Within ML-r2SCAN with HSE06 band edges, a terbium vacancy in half-Heusler TbPtSb (at the allowed chemical potentials that minimize its formation energy) (remark: further charges may be stable) is found to have a formation energy with Fermi level at valence band top (charge 0) of 2.1 eV.
Within ML-r2SCAN+rVV10 with HSE06 band edges, selenium replacing antimony in tetragonal Ga4GeSb2Te (I-42m, No. 121) (at the allowed chemical potentials that minimize its formation energy) (remark: further charges may be stable) is found to have a formation energy with Fermi level at valence band top (charge 0) of 1.1 eV.
A zinc-on-tellurium antisite defect in cubic Mg3Zn3Te2O12 (Ia-3d, No. 230) (at the allowed chemical potentials that minimize its formation energy) was studied in ML-r2SCAN with HSE06 band edges (remark: further charges may be stable), where its formation energy with Fermi level at valence band top (charge 0) equals 6.9 eV.
Within ML-r2SCAN with HSE06 band edges, the oxygen self-interstitial in rhombohedral yttrium oxyfluoride (R-3m, No. 166) (at the allowed chemical potentials that minimize its formation energy) (remark: further charges may be stable) is found to have a formation energy with Fermi level at valence band top (charge 0) of 2.6 eV.
Chromium replacing calcium in ilmenite-type calcium stannate (at the allowed chemical potentials that minimize its formation energy) was studied in ML-r2SCAN with HSE06 band edges (remark: further charges may be stable), where its formation energy with Fermi level at valence band top (charge 0) equals 1.2 eV.
Within ML-r2SCAN+rVV10 with HSE06 band edges, zinc replacing tin in monoclinic SrSn3S4 (Pm, No. 6) (at the allowed chemical potentials that minimize its formation energy) (remark: further charges may be stable) is found to have a formation energy with Fermi level at valence band top (charge 0) of 0.6 eV.
Si on Ga's site in GaAlN2 (Pmc21) (in the growth that favours it most) was studied in ML-r2SCAN with HSE06 band edges (remark: further charges may be stable), where its formation energy with Fermi level at valence band top (charge 0) equals 1.7 eV.
Within ML-r2SCAN with HSE06 band edges, Mg on Na's site in Na2S (Fm-3m) (in the growth that favours it most) (remark: further charges may be stable) is found to have a formation energy with Fermi level at valence band top (charge 0) of 1.0 eV.
Within ML-r2SCAN with HSE06 band edges, tin replacing indium in CaFe2O4-type strontium indate (at the allowed chemical potentials that minimize its formation energy) (remark: further charges may be stable) is found to have a formation energy with Fermi level at valence band top (charge 0) of 0.5 eV.
Within ML-r2SCAN+rVV10 with HSE06 band edges, indium replacing tin in chalcopyrite MgSnSb2 (at the allowed chemical potentials that minimize its formation energy) (remark: further charges may be stable) is found to have a formation energy with Fermi level at valence band top (charge 0) of 0.7 eV.
Within ML-r2SCAN with HSE06 band edges, nitrogen replacing phosphorus in tetragonal Ba2ZnP2 (I4/mmm, No. 139) (at the allowed chemical potentials that minimize its formation energy) (remark: further charges may be stable) is found to have a formation energy with Fermi level at valence band top (charge 0) of 1.6 eV.
Within ML-r2SCAN with HSE06 band edges, substitutional antimony in hexagonal silicon (P63/mmc, No. 194) (at the allowed chemical potentials that minimize its formation energy) (remark: further charges may be stable) is found to have a formation energy with Fermi level at valence band top (charge 0) of 1.3 eV.